# Approximate values from a learned model for known or invented materials

[ML-r²SCAN] SnZrPt2 (No. 225): reflectivity (550 nm) = 46.6 %
[ML-r²SCAN] ZnPt2Rh2 (No. 12): reflectivity (550 nm) = 72.3 %
[ML-r2SCAN+rVV10] La5CaS6 (No. 12): reflectivity (550 nm) = 24.3 %
[ML-r²SCAN] Mn3TaC (No. 62): reflectivity (550 nm) = 54.5 %